Within ML-r2SCAN, monoclinic Ni$_{12}$Ga$_{12}$Al$_{3}$Ti$_{2}$Ba (space group Cm) is found to have a rms Fermi velocity of 3.58 ×10⁵ m/s.
Within ML-r2SCAN, orthorhombic CuLi$_{2}$Tm (space group Pnma) is found to have a rms Fermi velocity of 3.30 ×10⁵ m/s.
Within ML-r2SCAN, orthorhombic Zn$_{10}$Os$_{2}$Lu (space group Cmcm) is found to have a rms Fermi velocity of 3.77 ×10⁵ m/s.
Within ML-r2SCAN, monoclinic Sn$_{2}$BiLiS$_{4}$ (space group P2/m) is found to have a rms Fermi velocity of 4.03 ×10⁵ m/s.
Within ML-r2SCAN, orthorhombic AlTi$_{4}$Zr (space group Cmmm) is found to have a rms Fermi velocity of 2.16 ×10⁵ m/s.
monoclinic Pt$_{15}$Pd$_{3}$Sn$_{6}$Zn$_{2}$Sc$_{8}$ (space group Pm) was studied in ML-r2SCAN, where its rms Fermi velocity equals 4.54 ×10⁵ m/s.
MgNb3Pt8 (space group R3m) was studied in ML-r2SCAN, where its rms Fermi velocity equals 2.40 ×10⁵ m/s.
tetragonal Zn$_{2}$PtCo (space group P4/mmm) was studied in ML-r2SCAN, where its rms Fermi velocity equals 7.69 ×10⁵ m/s.
Within ML-r2SCAN, tetragonal OsPdLaP$_{2}$ (space group I$\bar{4}$m2) is found to have a rms Fermi velocity of 4.35 ×10⁵ m/s.
hexagonal Rh$_{6}$BaB$_{4}$ (space group P6/mmm) was studied in ML-r2SCAN, where its rms Fermi velocity equals 5.62 ×10⁵ m/s.
Within ML-r2SCAN, orthorhombic Rh$_{5}$ScSb$_{2}$ (space group Immm) is found to have a rms Fermi velocity of 3.46 ×10⁵ m/s.
orthorhombic RuV$_{5}$ (space group Cmmm) was studied in ML-r2SCAN, where its rms Fermi velocity equals 4.22 ×10⁵ m/s.
Within ML-r2SCAN, tetragonal AgCd$_{4}$La$_{5}$ (space group P4/mmm) is found to have a rms Fermi velocity of 4.07 ×10⁵ m/s.
Within ML-r2SCAN, tetragonal Mo$_{2}$Ga$_{3}$N$_{6}$ (space group I4/mmm) is found to have a rms Fermi velocity of 4.86 ×10⁵ m/s.
Sc2NAu (space group P63/mmc) was studied in ML-r2SCAN, where its rms Fermi velocity equals 3.52 ×10⁵ m/s.
tetragonal AlZnZr$_{2}$Fe$_{2}$Ti$_{2}$ (space group P$\bar{4}$m2) was studied in ML-r2SCAN, where its rms Fermi velocity equals 3.00 ×10⁵ m/s.
orthorhombic Fe$_{6}$Al$_{4}$Nb$_{15}$Sc$_{20}$ (space group Amm2) was studied in ML-r2SCAN, where its rms Fermi velocity equals 1.48 ×10⁵ m/s.
tetragonal In$_{2}$PdCa$_{2}$ (space group I4$_{1}$/amd) was studied in ML-r2SCAN, where its rms Fermi velocity equals 5.69 ×10⁵ m/s.
Within ML-r2SCAN, BeInCl2 (space group P-4m2) is found to have a rms Fermi velocity of 10.0 ×10⁵ m/s.
Within ML-r2SCAN, Hf4Zr12C15 (space group Im-3m) is found to have a rms Fermi velocity of 6.57 ×10⁵ m/s.
triclinic PtPd$_{6}$Ni$_{12}$Ce$_{4}$ (space group P$\bar{1}$) was studied in ML-r2SCAN, where its rms Fermi velocity equals 1.48 ×10⁵ m/s.
Within ML-r2SCAN, tetragonal AlGa$_{4}$Ni (space group I4/mcm) is found to have a rms Fermi velocity of 8.0 ×10⁵ m/s.
Within ML-r2SCAN, HfZr5Al6 (space group Immm) is found to have a rms Fermi velocity of 4.84 ×10⁵ m/s.
orthorhombic AuCa$_{3}$Sr$_{2}$Ba$_{4}$ (space group Fddd) was studied in ML-r2SCAN, where its rms Fermi velocity equals 2.64 ×10⁵ m/s.
Bi2MnIrO8 (space group Cmmm) was studied in ML-r2SCAN+U, where its rms Fermi velocity equals 2.95 ×10⁵ m/s.
Within ML-r2SCAN, Mg5Ti2InRh7 (space group P4/mmm) is found to have a rms Fermi velocity of 5.34 ×10⁵ m/s.
Within ML-r2SCAN, La3Ag2Au4In2 (space group P-3m1) is found to have a rms Fermi velocity of 4.86 ×10⁵ m/s.
orthorhombic Rh$_{4}$Ir$_{7}$Co$_{3}$Y$_{12}$ (space group Pmc2$_{1}$) was studied in ML-r2SCAN, where its rms Fermi velocity equals 2.64 ×10⁵ m/s.
monoclinic Ag$_{4}$Ga$_{8}$In$_{3}$Zn$_{3}$ (space group C2/m) was studied in ML-r2SCAN, where its rms Fermi velocity equals 8.8 ×10⁵ m/s.
Au12Tl3Al (space group P4/mmm) was studied in ML-r2SCAN, where its rms Fermi velocity equals 9.9 ×10⁵ m/s.
Within ML-r2SCAN, monoclinic GaIr$_{2}$Ca$_{2}$ (space group C2/m) is found to have a rms Fermi velocity of 3.77 ×10⁵ m/s.
Within ML-r2SCAN, orthorhombic Cu$_{4}$YLa (space group Immm) is found to have a rms Fermi velocity of 5.05 ×10⁵ m/s.